Q: What does ML-r²SCAN give for PrCu2Al3 (Imm2) (remark: probably metallic, and in good metals electrons carry most of the heat)?
A: The κ$_{min}$ is 1.03 W m⁻¹ K⁻¹.

Task: estimate the ML-r²SCAN+U result for BaV$_4$CdO$_{10}$ (Pmmn).
Answer: μ$_{0M}$ 0.001 T